Output of a DFT surrogate for known or invented materials:

[ML-HSE06 hybrid DFT] Li2PbI4 (Cmmm): estimated bandgap = 3.4 eV